Rough figures, taken from calculations and perturbed at random

{"compound": "Ge", "system": "C_Ge-Li_i pair", "method": "approximate HSE06 hybrid DFT", "complex binding energy (> 0 is attractive) for (C_Ge-Li_i)^{+1} formed from C_Ge^{0} + Li_i^{+1} [eV]": 0.04}
{"compound": "YOF", "space_group": "R-3m", "system": "Na migration by the interstitial mechanism, rhombohedral, charge +1", "method": "approximate r2SCAN meta-GGA", "energy barrier for migration within the (0 0 1) plane [eV]": 3.51}
{"compound": "MgO", "system": "B_Mg-Na_Mg pair", "method": "approximate HSE06 hybrid DFT", "complex binding energy (> 0 is attractive) for (B_Mg-Na_Mg)^{-1} formed from B_Mg^{0} + Na_Mg^{-1} [eV]": 0.45}
{"compound": "hexagonal BN", "space_group": "P6_3/mmc", "system": "Ga_i migration, 1+ charge state", "method": "approximate HSE06 hybrid DFT", "energy barrier for migration within the (0 0 1) plane [eV]": 0.65}
{"compound": "3C-SiC", "space_group": "F-43m", "system": "B_C-B_Si pair", "method": "approximate HSE06 hybrid DFT", "trap level E_t − E_v (-1/-2) [eV]": 2.03}
{"compound": "alpha-quartz SiO2", "space_group": "P3_221", "system": "As_Si-P_Si pair", "method": "approximate HSE06 hybrid DFT", "remark": "the host may rearrange around As_Si–P_Si(-2)", "complex binding energy (> 0 is attractive) for (As_Si-P_Si)^{-2} formed from As_Si^{-1} + P_Si^{-1} [eV]": 0.45}
{"compound": "rutile TiO2", "space_group": "P42/mnm", "system": "Al on Ti's site next to Ga on Ti's site", "method": "approximate HSE06 hybrid DFT", "remark": "sensitive to the host's soft mode; the host may rearrange around Al_Ti–Ga_Ti(+1)", "complex binding energy (> 0 is attractive) for (Al_Ti-Ga_Ti)^{+1} formed from Al_Ti^{+1} + Ga_Ti^{0} [eV]": 0.62}
{"compound": "rutile GeO2", "space_group": "P4_2/mnm", "system": "Sb_i migration, 3+ charge state", "method": "approximate r2SCAN meta-GGA", "barrier to long-range migration in three dimensions [eV]": 2.39}
{"compound": "CdTe", "system": "In_Cd-In_Cd pair", "method": "approximate HSE06 hybrid DFT", "complex binding energy (> 0 is attractive) for Fermi level in the middle of the gap [eV]": -0.05}
{"compound": "AlN", "system": "C_N-Mg_Al pair", "method": "approximate HSE06 hybrid DFT", "remark": "C_N–Mg_Al(+4) can rearrange into a lower defect; C_N–Mg_Al(+4) may not be converged", "trap level E_t − E_v (+4/0) [eV]": 1}
{"compound": "GaP", "system": "Li_i migration, 1+ charge state", "method": "approximate r2SCAN meta-GGA", "barrier to long-range migration in three dimensions [eV]": 0.04}
{"compound": "sapphire (Al2O3)", "system": "C_O-Mg_Al pair", "method": "approximate HSE06 hybrid DFT", "remark": "C_O–Mg_Al(-3) has rearranged away from the named sites", "complex binding energy (> 0 is attractive) for (C_O-Mg_Al)^{-3} formed from C_O^{-2} + Mg_Al^{-1} [eV]": -0.47}